Neural-network predictions for possibly hypothetical materials

LaOs₂ on top of Si(111), with interfacial H
functional: ML-r²SCAN with HSE06 band edges
remark: this method failed a lab check
electron barrier height: 0.39 eV

Ni₅Ga₃ on top of 3C-SiC(110)
functional: ML-r²SCAN with HSE06 band edges
remark: this method failed a lab check
electron barrier height: 0.67 eV